# A fitted model's guesses for known or invented materials

[ML-r2SCAN+rVV10 with HSE06 band edges] Pmmn RuB2(110) on R-3m RbHoSe2(10-14), fit 2 (remark: this method failed a lab check; 4f levels left out): n-type barrier height = 1.12 eV
[ML-r²SCAN] orthorhombic Nd₂ZrSe₅ (space group Pnma): hole eff. mass = 0.53 m_e
[an ML model of a dielectric-dependent hybrid + SOC] β-(Al₀.₁₂₅Ga₀.₈₇₅)₂O₃/β-Ga₂O₃ interface (substrate: β-Al₁.₅Ga₀.₅O₃(2̄01)) (remark: this method failed a lab check): barrier height for holes going from the first layer to the second layer = -0.03 eV
[ML-HSE06] cubic ordered Zn₀.₂₅Mg₀.₇₅Te (space group P4̄3m), zinc-on-tellurium antisite defect (ZnTe) (remark: further charges may be stable): charge-state transition level (+/0) referenced to the VBM = 1.54 eV
[ML-r²SCAN] tetragonal LuYCo₂N₂ (100) (space group P4₂/mcm): work function Φ = 3.28 eV
[ML-r²SCAN] orthorhombic Rb₂Li₁₄Sn₃O₁₄ (space group Immm): electron effective mass = 0.52 m_e
[ML-r2SCAN+rVV10 with HSE06 band edges] Pm-3m ScAl3(110) on Fm-3m CrN(100) (remark: this method failed a lab check): n-type barrier height = 0.41 eV
[ML-r2SCAN with HSE06 band edges] yttrium antimonide/Ga₂AsSb(110) (remark: this method failed a lab check): n-type barrier height = 0.21 eV
[ML-r2SCAN with HSE06 band edges] CuGa2 on SiGe(001) (remark: this method failed a lab check): n-type barrier height = 0.79 eV
[ML-HSE06 + SOC] gallium arsenide/ZnSeTe (Te content 6.25%) interface (substrate: Ge(110)) (remark: this method failed a lab check): barrier height for holes going from the first layer to the second layer = 0.80 eV
[ML-r2SCAN+rVV10 with HSE06 band edges] monoclinic tin diselenide (space group P2₁/c), vacancy on the selenium sublattice (VSe) (remark: further charges may be stable): acceptor ionization energy (0/-) = 1.85 eV
[ML-r2SCAN+rVV10] tetragonal Mg₂AuInS₄ (space group I4̄2m) (remark: without LO-TO splitting): highest optical phonon frequency at Γ = 355 cm^-1
[ML-r²SCAN] orthorhombic FeLi₃ (space group Pmmn): Drude plasma energy ħΩ_p = 3.48 eV
[ML-r²SCAN] amorphous zirconium barium aluminum lanthanum oxynitride (Ba/(Zr+Ba+Al+La) = 0.21, Al/(Zr+Ba+Al+La) = 0.19, La/(Zr+Ba+Al+La) = 0.06, N/(N+O) = 0.38) (remark: a learned potential made the glass): ε(0) = 19.7
[ML-r2SCAN+rVV10] Be5As8 (space group C2/m): electron effective mass = 0.35 m_e
[ML-HSEsol] monoclinic Cs₃RbMn₉Fe₃S₈ (space group P2₁/m): E_form = -0.89 eV atom⁻¹